Surrogate-model predictions

According to ML-predicted r2SCAN+rVV10, AgMg(110) on BaO-ended BaSnO3(001) (cubic perovskite structure) (remark: this method failed a lab check: a work of adhesion's change between two substrates) has an interface separation energy of 0.74 J/m².
At the ML-predicted r2SCAN+rVV10 level, LiC (011) (Immm) covered by PtSi (100) (Pnma) (remark: this method failed a lab check: work of separation) shows a work of separation per unit area of 1.66 J/m².
According to ML-predicted r2SCAN+rVV10, Zr2Se (110) (Pnnm) covered by YAg (110) (Pm-3m) has a work of separation per unit area of 2.15 J/m².
According to ML-predicted r2SCAN+rVV10, BiGaO3 (001) (Pcca) covered by Gd2BiO2 (101) (I4/mmm) (remark: this method failed a lab check: work of separation) has a work of separation per unit area of 1.36 J/m².
According to ML-predicted r2SCAN+rVV10, Ti2GaC (0001) (P6_3/mmc) covered by WSi2 (001) (I4/mmm) has a work of separation per unit area of 4.84 J/m².
According to ML-predicted r2SCAN+rVV10, HfO2 (010) (Pbca) covered by Ti5Si3 (10-10) (P6_3/mcm) (remark: this method failed a lab check: work of separation) has a work of separation per unit area of 2.69 J/m².
At the ML-predicted r2SCAN+rVV10 level, Hf5Te4 (110) (I4/m) covered by Ag3Sn (001) (Pmmn) shows a work of separation per unit area of 1.1 J/m².
At the ML-predicted r2SCAN+rVV10 level, I4/mmm NbGa3(001) on P4/nmm ZrSiS(001) shows a work of separation per unit area of 1.14 J/m².
At the ML-predicted r2SCAN+rVV10 level, Cu2MgSiSe4 (010) (Pmn2_1) covered by YPd3 (100) (Pm-3m) (remark: this method failed a lab check: work of separation) shows a work of separation per unit area of 1.5 J/m².
According to ML-predicted r2SCAN+rVV10, Co2MnSi (110) (Fm-3m) covered by V3Si (100) (Pm-3n) has a work of separation per unit area of 4.13 J/m².
According to ML-predicted r2SCAN+rVV10, BaMg2Sb2 (10-11) (P-3m1) covered by TmN (100) (Fm-3m) has a work of separation per unit area of 0.68 J/m².
According to ML-predicted r2SCAN+rVV10, SrZrO3 (010) (Pnma) covered by NdS2 (100) (P2_1/c) has a work of separation per unit area of 1.4 J/m².
According to ML-predicted r2SCAN+rVV10, BaSe3 (001) (P-42_1m) covered by Nb2B3 (010) (Cmcm) (remark: this method failed a lab check: work of separation) has a work of separation per unit area of 2.77 J/m².
At the ML-predicted r2SCAN+rVV10 level, ScNbO4 (010) (P2/c) covered by Li (100) (Im-3m) (remark: this method failed a lab check: work of separation) shows a work of separation per unit area of 1.26 J/m².
At the ML-predicted r2SCAN+rVV10 level, R-3m B6O(10-11) on P41212 MgAs4(100) shows a work of separation per unit area of 1.87 J/m².
At the ML-predicted r2SCAN+rVV10 level, Na2O (111) (Fm-3m) covered by YIr2 (111) (Fd-3m) (remark: this method failed a lab check: work of separation) shows a work of separation per unit area of 1.21 J/m².
According to ML-predicted r2SCAN+rVV10, PtGe2 (101) (Pnnm) covered by TaN (10-10) (P-6m2) has a work of separation per unit area of 1.47 J/m².
At the ML-predicted r2SCAN+rVV10 level, F-43m GaAs(110) on P-4m2 AlGaAs2(100) [zincblende (110)] shows a work of separation per unit area of 1.87 J/m².
According to ML-predicted r2SCAN+rVV10, Ba3TiS5 (001) (I4/mcm) covered by WC (10-10) (P-6m2) (remark: this method failed a lab check: work of separation) has a work of separation per unit area of 1.35 J/m².
At the ML-predicted r2SCAN+rVV10 level, NbRh3 (111) (Pm-3m) covered by Ti3SiC2 (0001) (P6_3/mmc) shows a work of separation per unit area of 5.12 J/m².
According to ML-predicted r2SCAN+rVV10, La4Ti3O12 (0001) (R-3) covered by Be2C (111) (Fm-3m) has a work of separation per unit area of 1.68 J/m².
According to ML-predicted r2SCAN+rVV10, Ni2B (110) (I4/mcm) covered by V3Sn (100) (Pm-3n) has a work of separation per unit area of 4.37 J/m².
According to ML-predicted r2SCAN+rVV10, Sb2TeSe2 (0001) (R3m) covered by PtSn2 (111) (Fm-3m) (remark: this method failed a lab check: work of separation) has a work of separation per unit area of 0.38 J/m².
At the ML-predicted r2SCAN+rVV10 level, Na3Sb (0001) (P6_3/mmc) covered by Au (100) (Fm-3m) (remark: this method failed a lab check: work of separation) shows a work of separation per unit area of 1.04 J/m².
At the ML-predicted r2SCAN+rVV10 level, CaF2 (111) (Fm-3m) covered by SrGd2O4 (001) (Pnma) shows a work of separation per unit area of 0.67 J/m².
At the ML-predicted r2SCAN+rVV10 level, ZrN (100) (Fm-3m) covered by Hf (10-11) (P6_3/mmc) shows a work of separation per unit area of 3.15 J/m².
According to ML-predicted r2SCAN+rVV10, Im-3m Fe(100) on P21/c Co2Al9(001) has a work of separation per unit area of 4.21 J/m².
According to ML-predicted r2SCAN+rVV10, K3OI (100) (Pm-3m) covered by NdPt2 (110) (Fd-3m) (remark: this method failed a lab check: work of separation) has a work of separation per unit area of 1.52 J/m².
According to ML-predicted r2SCAN+rVV10, P-31m Ta2N(11-2-1) on P42/mnm FeF2(101) (remark: this method failed a lab check: work of separation) has a work of separation per unit area of 2.08 J/m².
According to ML-predicted r2SCAN+rVV10, LaSF (101) (P4/nmm) covered by YSF (10-10) (P6_3/mmc) has a work of separation per unit area of 0.73 J/m².
According to ML-predicted r2SCAN+rVV10, Li2CeP2 (0001) (P-3m1) covered by Ag2BaS2 (0001) (P-3m1) has a work of separation per unit area of 1.38 J/m².
According to ML-predicted r2SCAN+rVV10, Na2Te (110) (Fm-3m) covered by Nb5Se4 (110) (I4/m) (remark: this method failed a lab check: work of separation) has a work of separation per unit area of 0.67 J/m².